Estimated by a model fitted to DFT

## Ta(110) on MoC(10−10) (tungsten carbide structure)
ML-predicted r²SCAN+rVV10 results
remark: this method has passed no lab check, and failed one on pairs that react
work of separation: 6.34 J/m²

## TaNi2 (001) covered by NbB (111)
ML-predicted r²SCAN+rVV10 results
work of separation: 4.76 J/m²

## ThNi2 (0001) covered by LaS (100)
ML-predicted r²SCAN+rVV10 results
work of separation: 2.16 J/m²

## NbB (010) covered by Ti (10-10)
ML-predicted r²SCAN+rVV10 results
work of separation: 4.76 J/m²